ML-r²SCAN + spin-orbit coupling predicts that FIn3Cl6 [P21/c] has an Eg (r2SCAN+SOC) of 2.74 eV.
ML-r²SCAN + spin-orbit coupling predicts that BaAl2Si2O8 [Pm] has an Eg (r2SCAN+SOC) of 5.48 eV.
ML-r²SCAN + spin-orbit coupling gives Gd(CO3)F [Cc] an Eg (r2SCAN+SOC) of 4.53 eV.
ML-r²SCAN + spin-orbit coupling gives HfP2O7 [P21] an Eg (r2SCAN+SOC) of 6.02 eV.